{"compound": "crystalline TaAlC2 on amorphous HfSiO4 with 4.5 O/nm² between them", "method": "ML-DFT-r2SCAN", "remark": "a learned potential made the glass", "unrelaxed work of separation [J/m²]": 2.0}
{"compound": "Pt3Ba electrode on Al2O3", "method": "ML-DFT-r2SCAN", "remark": "a learned potential made the glass", "unrelaxed work of separation [J/m²]": 1.2}
{"compound": "CaSi electrode on SiO2", "method": "ML-DFT-r2SCAN", "remark": "a learned potential made the glass", "unrelaxed work of separation [J/m²]": 2.0}
{"compound": "crystalline Hf3MoC4 on amorphous ZrO2", "method": "ML-DFT-r2SCAN", "remark": "a learned potential made the glass", "unrelaxed work of separation [J/m²]": 2.2}